Values estimated by a neural network for possibly hypothetical materials (not simulated directly)

[ML-r2SCAN] Hg2SiTe4 [I-4]: electronic dielectric permittivity εel (r2SCAN meta-GGA) = 11
[ML-HSE06] La2Se2S [Cmc2_1]: ion-clamped dielectric constant = 6.8
[ML-HSE06] C8H20Ga2O2 [P-1]: ion-clamped dielectric constant = 2.5
[ML-r2SCAN and r2SCAN+rVV10] AgYTeS [Cc]: ion-clamped dielectric constant = 8